-- ML-estimated bulk modulus of Er2Pb2O7 is 147 GPa